Estimates, from a fitted model

ML-estimated band-gap energy [eV]:
KBTe2 is 1.96
Sr2CaN2 is 1.82
Cs2SnI5.71Br0.29 is 1.27
Al0.91Hg0.09Sb0.9Te0.1 is 1.35
Si0.47Sn0.53 is 0.81
Mg0.97Ga1.98N2.4O1.6 (space group Fd-3m) is 3.61
Rb2SnI1.1Br4.9 is 2.21
CoPSe (cobalt phosphoselenide) (space group Pbca) is 0.38
Al0.68Ga0.32As is 2.18
Nd0.54HoFe0.46O3 is 2.40
V3Dy(PbO4)3 is 2.69
Ag2In2SiS6 is 2.41
AgScSnO1.6S2.4 is 1.84
NaNbS3 is 1.38
Co1.7Rh1.3O4 is 1.68
EuLiBiSe3 is 0.96